Estimates for ideal, clean interfaces

crystal; method; remark; W_sep [J m-2]
I41md NbAs(103) on Fm-3m Ar(100); ML-r2SCAN+rVV10; this method failed a lab check: work of separation; 0.18